Estimated by a model fitted to DFT

[ML-predicted r2SCAN+rVV10] tetragonal HfO2 (001)/β-NaN3 (01-12): work of separation = 0.71 J/m^2